ML-r2SCAN meta-GGA predicts that a-SiO2/a-HfO2 (oxide layer: 50% Ba + 50% Na) (remark: a learned potential made the glass; this method failed a lab check; the HfO2 is largely crystalline) has a Vth change of -1.50 V.
ML-r2SCAN meta-GGA gives the amorphous SiO2/HfO2 interface with 10.9×10¹⁴ strontium atoms per cm² added as an oxide layer (remark: a learned potential made the glass; this method failed a lab check; the HfO2 is largely crystalline) a Vth change of -1.15 V.
ML-r2SCAN meta-GGA gives a-SiO2/a-HfO2 (oxide layer: 75% Ba + 25% Ta) (remark: a learned potential made the glass; this method failed a lab check; the HfO2 is largely crystalline) a Vth change of -1.12 V.
ML-r2SCAN meta-GGA gives a-SiO2/a-HfO2 (oxide layer: 75% Dy + 25% Zr) (remark: a learned potential made the glass; this method failed a lab check; the HfO2 is largely crystalline) a Vth change of -0.31 V.